amorphous Zr55Sn34Mg11 oxide
functional: ML-r2SCAN
remark: a learned potential made the glass
static dielectric constant: 18.6

Ga0.375Al0.625Sb/Al0.625In0.375Sb on GaAs(001)
functional: ML-HSE06+SOC
remark: this method failed a lab check
hole barrier from the first layer into the second: -0.10 eV

a-Hg0.9Pb0.1O1.1/InAs interface
functional: ML-r²SCAN with hybrid band edges
remark: a learned potential made the glass; this method failed a lab check
electron barrier: 0.93 eV

YC2/O-terminated diamond (110) Schottky junction
functional: ML-r²SCAN with HSE06 band edges
remark: this method failed a lab check
electron barrier: 3.18 eV

ZrTe2–single-layer Bi2Te3 interface
functional: ML-r²SCAN+rVV10
unrelaxed work of separation: 0.25 J/m²

glassy Te69S19Sr8Ag4
functional: ML-r²SCAN+rVV10
remark: a learned potential made the glass
Young's modulus: 22.2 GPa

tetragonal TiAlN2 (001) [rock salt (100)]/rhombohedral RbTmO2 (0001) junction
functional: ML-r²SCAN+rVV10
remark: this method failed a lab check
work of separation: 0.23 J/m²

C14H16N6O2 [Cc], Se on O's site, in the growth that favours it most
functional: ML-r²SCAN with HSE06 band edges
remark: further charges may be stable
formation energy with Fermi level in mid gap: 0.53 eV

AlSb0.375As0.625/InP on Hg0.1875Cd0.8125S(110)
functional: ML-HSE06+SOC
remark: this method failed a lab check
electron barrier from the first layer into the second: -0.56 eV

MgSe/AlP0.125As0.875 on GaAs(001)
functional: ML-HSE06+SOC
remark: this method failed a lab check
hole barrier from the first layer into the second: -1.35 eV

a-SiO2/(Mo,Ra)Ox/a-HfO2 (Mo:Ra = 50:50 in the interlayer)
functional: ML-r2SCAN
remark: a learned potential made the glass; this method failed a lab check; the HfO2 is largely crystalline
threshold shift: -0.851 V

glassy Bi0.58Zr0.42OxNy (N/(N+O) = 0.39)
functional: ML-r²SCAN+rVV10
remark: a learned potential made the glass
Young's modulus: 79 GPa

Mg2Cd2TeSe3 [No. 5], In replacing Cd (In_Cd)
functional: ML-r²SCAN+rVV10 with HSE06 band edges
remark: further charges may be stable
transition level above valence band (+1/0): 2.29 eV

Ni2In3/CdSe (10-10) Schottky junction
functional: ML-r²SCAN with HSE06 band edges
remark: this method failed a lab check
electron barrier: -0.01 eV

Fe5Ni4 [No. 139]
functional: ML-r2SCAN
remark: without LO-TO splitting
highest zone-center phonon frequency: 294 cm⁻¹

Tm2Pt6GeSi [No. 12]
functional: ML-r2SCAN
formation energy: -1.04 eV per atom

Ba3B2Cu2PtO10 [No. 12]
functional: ML-r2SCAN
shear modulus: 38.6 GPa

Cu2HgAuC12F29 [No. 2]
functional: ML-r2SCAN
bulk modulus: 9.9 GPa

cubic Fe3Si (110)/hexagonal TlInS2 (10-10) interface
functional: ML-r²SCAN+rVV10 with HSE06 band edges
remark: this method failed a lab check
electron barrier: 0.06 eV

cubic NbN (100)/SrZrO3 (001) (Pbam) interface
functional: ML-r²SCAN+rVV10 with HSE06 band edges
remark: this method failed a lab check
electron barrier: 0.79 eV

(0 1 0)-oriented SrPtOSe surface [No. 36], from the bulk band edges
functional: ML-HSE06
ionization potential: 4.71 eV

Cu5Ag2Al2 [No. 12]
functional: ML-r2SCAN
plasma frequency: 7.23 eV

Bi0.5La0.5LuO3/CaSnO3 on LaAl0.5Ga0.5O3(001)
functional: an ML model of a dielectric-dependent hybrid+SOC
remark: this method failed a lab check
electron barrier from the first layer into the second: -0.52 eV

interface between CuAu (101) and X1 oxyorthosilicate-structured La2SiO5 (−101)
functional: ML-r²SCAN+rVV10 with HSE06 band edges
electron barrier: 3.18 eV

ScZrNiIr [No. 216]
functional: ML-r2SCAN
bulk modulus: 160 GPa

trigonal CaO2H2 (0001)/hexagonal Hf (10-11) junction, lattice match 2
functional: ML-r²SCAN+rVV10
remark: this method failed a lab check
work of separation: 1.38 J/m²

Rb2UI4Cl2 [C2/m]
functional: ML-r²SCAN+U
hole mass: 5.0 m_e

Mn3FeS4 [No. 215]
functional: ML-HSE06
electronic permittivity: 5.29

(1 0 1)-oriented Y2ReC2 surface [No. 62]
functional: ML-r2SCAN
surface energy: 1.73 J/m²

BiGaO3 [No. 99]
functional: ML-r2SCAN
formation energy: -1.66 eV per atom

Fe3Sn/a-Al2O3, with 7 interfacial O atoms per nm²
functional: ML-r2SCAN
remark: a learned potential made the glass
unrelaxed work of separation: 1.78 J/m²

Sr8Ti2Sb5S3 [Pmma]
functional: ML-r2SCAN
formation energy: -1.51 eV per atom